Neural-network predictions for materials that may not exist (not simulated directly)

| formula | space group | system | theory | result |
|---|---|---|---|---|
| In$_{32}$P$_{31}$F | Cmc2$_{1}$, orthorhombic | - | ML-r2SCAN+SOC | CB spin-splitting coefficient α 0.084 eV Å |
| C$_{2}$H$_{6}$Cl$_{8}$O$_{3}$Pb | Pna2$_{1}$, orthorhombic | - | ML-r2SCAN+rVV10 | predicted change in band gap per unit volumetric strain 1.0 eV |
| Ca3AuRe | Cmcm | - | ML-r2SCAN | reflectance (λ = 450 nm) 50 % |
| Sc$_{6}$TeSe$_{12}$ | R$\bar{3}$, rhombohedral | - | ML-r2SCAN | largest gap in the phonon spectrum 8 cm-1 |
| KPd | P213 | - | ML-r2SCAN | calculated density 4.2 g/cm3 |
| Sc$_{2}$MnCo$_{3}$ | R$\bar{3}$m, rhombohedral | - | ML-r2SCAN | longitudinal acoustic velocity 5.5 km s⁻¹ |
| Cs$_{8}$BeSnSbAs$_{7}$ | P1, triclinic | - | ML-r2SCAN and r2SCAN+rVV10 | ionic part of the relative permittivity 3.8 |
| SrMn15B7O21F11 | P4mm | at 300 K | ML-r2SCAN+U | 4ph percentage of the scattering rate of heat-carrying modes 12 |
| Be4PoBi2Te6 | R3m | - | ML-r2SCAN+SOC | spin-orbit-induced spin splitting in the conduction band 109 meV |
| ScMoGaGe3 | Amm2 | - | ML-r2SCAN | imaginary part of the interband dielectric function at 1.25 eV 23 |
| AgZn$_{2}$LuO$_{4}$ | I$\bar{4}$2m, tetragonal | - | ML-r2SCAN | maximum longitudinal piezoelectric modulus e 0.6 C m⁻² |
| Ni2WO5 | C2 | - | ML-r2SCAN | effective longitudinal optical phonon frequency 63 meV |